Machine-learning estimates, not calculations

We ran ML-predicted r2SCAN+rVV10 on P4/mbm Mo3B2(110) on Fm-3m ZrN(100) and found that its work of interfacial separation is 3.14 J m-2. We ran ML-predicted r2SCAN+rVV10 on the hexagonal Sr(0001)/trigonal V6C5(0001) interface and found that its work of interfacial separation is 2.23 J m-2. When I4/mmm MoSi2(101) on P63/mmc Re(10-10) is calculated with ML-predicted r2SCAN+rVV10, the work of interfacial separation is 4.48 J m-2. When V-terminated A15-structured V3Si(001) covered by CuPd(110) is calculated with ML-predicted r2SCAN+rVV10 (remark: this method has passed no lab check, and failed one on pairs that react), the work of separation (WoS) is 3.87 J m-2.